Machine-learning estimates, not calculations

Within ML-predicted r2SCAN+rVV10, a ScNi₂ (110) [Fd3̄m]/Cu (111) [Fm3̄m] junction is found to have a separation work of 3.76 J/m2. Within ML-predicted r2SCAN+rVV10, a ZrC (100) [Fm3̄m]/ThO₂ (110) [Fm3̄m] junction (remark: this method failed a lab check: work of separation) is found to have a separation work of 0.99 J/m2. Within ML-predicted r2SCAN+rVV10, a LaRu₂ (100) [Fd3̄m]/ZnGeP₂ (100) [I4̄2d] junction (remark: this method failed a lab check: work of separation) is found to have a separation work of 3.01 J/m2. Within ML-predicted r2SCAN+rVV10, a Ta (110) [Im3̄m]/GaSe (0001) [P6̄m2] junction (remark: this method failed a lab check: work of separation) is found to have a separation work of 1.76 J/m2.